BaTiO3/Ba0.5Sr0.5TiO3 on LaScO3(001)
functional: an ML model of a dielectric-dependent hybrid + SOC
remark: this method failed a lab check
ΔEc (Ba0.5Sr0.5TiO3 relative to BaTiO3): 0.1 eV

β-Al0.5In0.25Ga1.25O3/β-(AlxGa1−x)2O3 (x = 0.25) heterostructure, (001) orientation, at the in-plane lattice constant of β-Al1.25In0.5Ga0.25O3
functional: an ML model of a dielectric-dependent hybrid + SOC
remark: this method failed a lab check
ΔEc (β-Al0.5Ga1.5O3 relative to β-Al0.5In0.25Ga1.25O3): 0.2 eV

AgNbxSb1−xO3 (x = 0.75)/SrZrO3 heterostructure, (001) orientation, at the in-plane lattice constant of NaTa0.75Nb0.25O3
functional: an ML model of a dielectric-dependent hybrid + SOC
remark: this method failed a lab check
ΔEc (SrZrO3 relative to AgNb0.75Sb0.25O3): 2.4 eV

PbZrxTi1−xO3 (x = 0.25)/KTaxNb1−xO3 (x = 0.75) heterostructure, (001) orientation, at the in-plane lattice constant of KTaO3
functional: an ML model of a dielectric-dependent hybrid + SOC
remark: this method failed a lab check
ΔEc (KTa0.75Nb0.25O3 relative to PbZr0.25Ti0.75O3): 0.0 eV

β-Ga2O3/β-Al1.25In0.5Ga0.25O3 heterostructure, (010) orientation, at the in-plane lattice constant of β-Al0.25Ga1.75O3
functional: an ML model of a dielectric-dependent hybrid + SOC
remark: this method failed a lab check
ΔEc (β-Al1.25In0.5Ga0.25O3 relative to β-Ga2O3): 0.4 eV

LaAlxSc1−xO3 (x = 0.75)/AgTaxNb1−xO3 (x = 0.25) heterostructure, (001) orientation, at the in-plane lattice constant of LSAT
functional: an ML model of a dielectric-dependent hybrid + SOC
remark: this method failed a lab check
ΔEc (AgTa0.25Nb0.75O3 relative to LaAl0.75Sc0.25O3): -2.9 eV

NaTaxSb1−xO3 (x = 0.25)/CaSnO3 heterostructure, (001) orientation, at the in-plane lattice constant of Na0.5Ag0.5SbO3
functional: an ML model of a dielectric-dependent hybrid + SOC
remark: this method failed a lab check
ΔEc (CaSnO3 relative to NaTa0.25Sb0.75O3): 0.7 eV

KxNa1−xNbO3 (x = 0.5)/SrSnO3 heterostructure, (001) orientation, at the in-plane lattice constant of PbHf0.25Sn0.75O3
functional: an ML model of a dielectric-dependent hybrid + SOC
remark: this method failed a lab check
ΔEc (SrSnO3 relative to K0.5Na0.5NbO3): 0.5 eV

PbSn0.75Ti0.25O3/NaTaO3 on PbHfO3(001)
functional: an ML model of a dielectric-dependent hybrid + SOC
remark: this method failed a lab check
ΔEc (NaTaO3 relative to PbSn0.75Ti0.25O3): -0.1 eV

PbTiO3/AgNbO3 heterostructure, (001) orientation, at the in-plane lattice constant of NdScO3
functional: an ML model of a dielectric-dependent hybrid + SOC
remark: this method failed a lab check
ΔEc (AgNbO3 relative to PbTiO3): -0.4 eV

BaTiO3/LaScO3 heterostructure, (001) orientation, at the in-plane lattice constant of LaAl0.25Sc0.75O3
functional: an ML model of a dielectric-dependent hybrid + SOC
remark: this method failed a lab check
ΔEc (LaScO3 relative to BaTiO3): 2.8 eV

KNbO3/BiScO3 heterostructure, (001) orientation, at the in-plane lattice constant of KTaO3
functional: an ML model of a dielectric-dependent hybrid + SOC
remark: this method failed a lab check
ΔEc (BiScO3 relative to KNbO3): 1.3 eV

β-(InxGa1−x)2O3 (x = 0.125)/β-(AlxGa1−x)2O3 (x = 0.375) heterostructure, (001) orientation, at the in-plane lattice constant of β-Al0.75Ga1.25O3
functional: an ML model of a dielectric-dependent hybrid + SOC
remark: this method failed a lab check
ΔEc (β-Al0.75Ga1.25O3 relative to β-In0.25Ga1.75O3): 0.9 eV

La0.5Y0.5Al0.25Sc0.75O3/YLuO3 heterostructure, (001) orientation, at the in-plane lattice constant of Ba0.5Ca0.5HfO3
functional: an ML model of a dielectric-dependent hybrid + SOC
remark: this method failed a lab check
ΔEc (YLuO3 relative to La0.5Y0.5Al0.25Sc0.75O3): 0.4 eV

NaSbO3/KTaO3 on NaTa0.75Sb0.25O3(001)
functional: an ML model of a dielectric-dependent hybrid + SOC
remark: this method failed a lab check
ΔEc (KTaO3 relative to NaSbO3): 0.9 eV

YScO3/PbHf0.5Ti0.5O3 on Ba0.5Pb0.5ZrO3(001)
functional: an ML model of a dielectric-dependent hybrid + SOC
remark: this method failed a lab check
ΔEc (PbHf0.5Ti0.5O3 relative to YScO3): -2.1 eV